Properties predicted by machine learning for possibly hypothetical materials (not first-principles results).

* monolayer SnSe2 on NiSi2(111): ML-r2SCAN+rVV10 with HSE06 band edges (remark: this method failed a lab check) electron barrier height 0.02 eV
* Cr2CTe (R-3m): ML-r2SCAN+rVV10 rigidity modulus 62 GPa
* NbVSiO5 (C2/c), (110) surface: ML-r2SCAN+U surface formation energy 1.29 J m⁻²
* AlAs1−xPx (x = 0.1875)/GaP heterojunction, strained to InP (001): ML-HSE06 with spin–orbit coupling (remark: this method failed a lab check) band offset CBM(GaP) − CBM(AlAs0.8125P0.1875) -0.15 eV
* K3Ce2NpSe6 (C2/m): ML-r2SCAN+rVV10 E_f -1.97 eV atom⁻¹
* Cs3Y5Co3S12 (C2/c), V_S center, at the allowed chemical potentials that minimize its formation energy: ML-r2SCAN+rVV10 with HSE06 band edges (remark: further charges may be stable) formation energy with the Fermi level at midgap 2.01 eV
* Al0.54Si0.42Ti0.04O1.507N0.149 glass: ML-DFT-HSE06 (remark: a learned potential made the glass) predicted energy gap including band tails 4.06 eV
* amorphous Ga4Si4S92: ML-DFT-r2SCAN (remark: a learned potential made the glass) low-frequency dielectric constant 4.98
* IrSi3 (P-3m1): ML-DFT-r2SCAN bulk modulus B0 151 GPa
* (10-10)-oriented BaZn3AlGaO7 surface (P63mc), from the bulk band edges: ML-DFT-r2SCAN valence band maximum below the vacuum level 5.88 eV
* LiCrSiO4 (Imma): ML-DFT-r2SCAN electron band mass 2.48 m_e
* (221)-oriented A15 Ti3Pd surface: ML-DFT-r2SCAN vacuum work function 3.62 eV